Surrogate-model predictions

{"compound": "alpha-Al2O3", "space_group": "R-3c", "system": "Lu on Al's site next to Mg on Al's site", "method": "ML-estimated hybrid DFT (HSE06)", "complex binding energy for Lu(Al)^{+1} + Mg(Al)^{+1} ⇌ (Lu(Al)-Mg(Al))^{+2} (positive = bound) [eV]": 0.17}
{"compound": "wurtzite aluminum nitride", "space_group": "P6_3mc, no. 186", "system": "nearest-neighbor Na(Al)–Co(i) pair", "method": "ML-hybrid DFT (HSE06)", "remark": "shallow levels aren't counted", "transition level ε(+2/+1) measured from the VBM [eV]": 0.67}